# Approximate values from a learned model for possibly hypothetical materials (not simulated directly)

We ran ML-PBEsol on a (101)-oriented surface of yttrium selenide Y<sub>5</sub>Se<sub>4</sub> (space group I4/m, no. 87) and found that its work function φ is 3.0 eV.
When the barium palladium selenide BaPdSe<sub>3</sub> (space group C2/m, no. 12) is calculated with ML-r²SCAN+rVV10 (remark: without LO-TO splitting), the highest Γ-point phonon frequency is 267 cm-1.
We ran ML-r²SCAN+rVV10 on CaS(100)/Rb<sub>2</sub>PtS<sub>2</sub>(001) (remark: this method failed a lab check) and found that its work of separation W<sub>sep</sub> is 0.3 J/m^2.
When BaCrNF5 (space group Cm) is calculated with ML-HSE06, the static dielectric constant is 8.
When SrZnHf2N4 (space group P-31m) is calculated with ML-HSE06, the predicted bandgap energy is 2.0 eV.
We ran ML-HSE06 on VBO4 (space group I41/amd) and found that its predicted bandgap energy is 2.6 eV.
We ran ML-r2SCAN on a single N ↔ Al site swap in lanthanum aluminum tungsten nitride La<sub>2</sub>Al<sub>2</sub>WN<sub>6</sub> (space group P2<sub>1</sub>/c, no. 14) (charge: 0) and found that its total energy change on exchanging the positions of two nearby atoms is 7.6 eV.
We ran ML-r2SCAN on Ni<sub>3</sub>Pr<sub>7</sub>Pt<sub>2</sub>Sc<sub>3</sub>Si<sub>5</sub> (space group C2/m, no. 12) and found that its shear elastic modulus is 38 GPa.
We ran ML-HSE06 on Nb2WMo2O14 (space group Cm) and found that its predicted bandgap energy is 3.0 eV.
When Mg3MoN4 (space group Pmn21) is calculated with ML-r2SCAN, the static dielectric constant is 10.
We ran ML-r2SCAN on COSc<sub>2</sub>(101) surface (space group I-42d, no. 122) and found that its surface energy is 1.6 J/m^2.
When amorphous silicon aluminum lanthanum oxide (Al/(Si+Al+La) = 0.34, La/(Si+Al+La) = 0.23) is calculated with an ML model of a learned potential, the ρ is 3.5 g/cm3.